# Approximate values from a learned model (not first-principles results)

formula & symmetry & theory & remark & maximum zone-center phonon frequency (no LO-TO splitting) [cm^-1] \\
\hline
cubic Ta4InTe8 & F-43m & ML-r²SCAN+rVV10 & without LO-TO splitting & 218 \\
hexagonal In6Nb3Cu & P6_322 & ML-r²SCAN & without LO-TO splitting & 232 \\
monoclinic CdNaSbS3 & C2/c & ML-r²SCAN & without LO-TO splitting & 329 \\
monoclinic CoO2F2 & P2/c & ML-r²SCAN+U+rVV10 & without LO-TO splitting & 1721 \\
SrPtV2O8 & P-3 & ML-r²SCAN & without LO-TO splitting & 956 \\
orthorhombic InAg2Te3 & Imm2 & ML-r²SCAN & without LO-TO splitting & 175 \\
Cd3Ni20N6 & Fm-3m & ML-r²SCAN & without LO-TO splitting & 641 \\
hexagonal MgSb2Hf2S2 & P6_3mc & ML-r²SCAN+rVV10 & without LO-TO splitting & 364 \\
Sr3Ca3Nb2Fe6Si4O28 & P321 & ML-r²SCAN+U & without LO-TO splitting & 1037 \\
cubic SnZr3 & Pm-3n & ML-r²SCAN & without LO-TO splitting & 193 \\
Cs3TlSe3 & C2/m & ML-r²SCAN+rVV10 & without LO-TO splitting & 203 \\
hexagonal Ni2YSi3 & P6/mmm & ML-r²SCAN & without LO-TO splitting & 467 \\
monoclinic PrBa2SbO6 & P2_1/c & ML-r²SCAN & without LO-TO splitting & 728 \\
triclinic Sn12Sc3Sb2Te3S4 & P1 & ML-r²SCAN+rVV10 & without LO-TO splitting & 291 \\
monoclinic TmPb2SbO6 & C2/c & ML-r²SCAN & without LO-TO splitting & 736 \\
rhombohedral FeCa2C6 & R-3m & ML-HSE06 & without LO-TO splitting & 1899 \\
monoclinic Ni2V3NbO12 & Cm & ML-r²SCAN+U & without LO-TO splitting & 977 \\
triclinic CaH4P2O6 & P-1 & ML-r²SCAN+rVV10 & without LO-TO splitting & 3213 \\
Mn2WO4 & C2 & ML-r²SCAN & without LO-TO splitting & 736 \\
triclinic Th4KCsAs6O24 & P-1 & ML-r²SCAN & without LO-TO splitting & 938 \\
rhombohedral MnGeF6 & R-3 & ML-r²SCAN & without LO-TO splitting & 635 \\
Sc2RuSi2 & C2/m & ML-r²SCAN & without LO-TO splitting & 416 \\
Ba12Sc3InSb3P9 & R3c & ML-r²SCAN+rVV10 & without LO-TO splitting & 328 \\
ErInTeMoBr2O8 & P-1 & ML-r²SCAN & without LO-TO splitting & 924 \\